These calculated values have been blurred a little, so none is exact

{"formula": "monoclinic HfO2", "sg": "P21/c", "case": "nearest-neighbor pair of titanium replacing a hafnium atom and lutetium in place of one hafnium atom", "xc": "approximate HSE06", "binding energy (attraction positive) for Lu_Hf(-1) + Ti_Hf(-1) → Lu_Hf–Ti_Hf(-2) [eV]": -0.94}